Surrogate-model predictions

surrogate r²SCAN+rVV10 gives P2/c magnesium tungstate (110) on an I-43d bismuth orthosilicate (110) substrate a work of separation of 0.98 J/m².
surrogate r²SCAN+rVV10 gives a cobalt (0001)/palladium silicide (11−21) stack (remark: this method has passed no lab check, and failed one on pairs that react) a work of separation of 3.41 J/m².